Surrogate-model predictions

Formula & Theory & Work of separation [J/m²] \\
\hline
orthorhombic YGe$_3$(010)/cubic Laves phase ZrW$_2$(100) junction & ML-estimated r2SCAN+rVV10 & 4.56 \\
α-Ga(100)/tetragonal CuMnAs(001) junction & ML-estimated r2SCAN+rVV10 & 2.41 \\